Estimates, from a fitted model

For each compound: ML-estimated atomic volume Ω [Å³]; ML-estimated indentation hardness [GPa]
KPr(ZrO3)2 (C2/c): 14.09 9.0
Sr5Cr2In2Si3O17: 12.78 8.2
Sm₂BiN: 24.4 3.56
YTe₂BrO₅: 17.45 2.70
W₃Pd: 15.51 7.9
Na₂ZrN₂: 13.71 5.6
Ni₃Ag₂Au₆F₂₆: 14.27 2.36
SrBi₁.₈Sb₀.₂S₆: 25.1 1.56
Eu₃SeCl₆: 25.0 1.52
yavapaiite-type BaHf(PO₄)₂: 14.49 5.5
Zn₀.₁₅Fe₂.₈₅F: 11.90 4.76
Rb₃CaBiP₄O₁₄: 15.81 3.61
Na3GeHF8 (C2/c): 12.27 1.48
GaDyN3: 11.97 13.9
LiEuGe₂H₃P₂O₇: 12.81 4.66
HfMgO₃: 11.13 11.7
Sr2V3MoS11: 22.3 2.59
Cu4Cr5O17: 12.20 5.7
Ta2Mn0.9Fe0.1Zn2O8: 11.51 7.5
Li₂ZrMo₂O₈F₂: 12.85 4.09
Pt3Au13 (R-3c): 16.51 1.43
MgSi: 19.13 4.90
C₈H₆BrF₃O: 11.70 1.46
SrMoH₉C₅NO₂: 10.24 2.18